Neural-network predictions for real and hypothetical materials (not simulated directly).

orthorhombic LiBaGdS3 (space group Cmcm)
functional: ML-r2SCAN shifted to the HSE06 gap
n_∞: 2.27

monoclinic CaLaFeTiO6 (space group P2_1)
functional: ML-r2SCAN shifted to the HSE06 gap
n_∞: 2.20